At the ML-DFT (r2SCAN) level, Tl2SiAgBF12 (Imm2, orthorhombic) shows a mean electron mass of 1.5 m_e.
According to ML-r²SCAN+U, Mn2TcMoF10 (P-1) has a mean electron mass of 17 m_e.